compound & space group & theory & result \\
\hline
Tl2K2GeSe4 & Fmm2 & ML-r²SCAN+rVV10 & shear modulus 8.9 GPa \\
triclinic Ti$_7$H$_6$O$_4$Nb$_3$S$_2$Cl & #1 & ML-DFT-HSE06 & predicted band gap 0.09 eV \\